Surrogate-model predictions

## gallium nitride (GaN), Cl–Mn defect pair (Cl_i–Mn_Ga)
estimated HSE06 results
remark: shallow levels aren't counted
transition level below conduction band (0/-1): 0.5 eV

## theta-alumina, vacancy–Be defect pair (V_O–Be_Al)
ML-HSE06 results
remark: shallow levels aren't counted
transition level below conduction band (+1/-1): 2.25 eV

## polar orthorhombic hafnium oxide [#29], W–C defect pair (W_Hf–C_O)
estimated HSE06 results
remark: shallow levels aren't counted
transition level below conduction band (-4/-6): 0.43 eV